Surrogate-model predictions

With estimated r²SCAN+rVV10, we obtain for the fluorite-type DyH2(110)/zircon-type HfSiO4(101) interface (remark: this method failed a lab check: work of separation) an ideal work of separation of 1.91 J/m2.
With estimated r²SCAN+rVV10, we obtain for the orthorhombic Ru5Si3(010)/hcp Os(10-11) interface an ideal work of separation of 5.18 J/m2.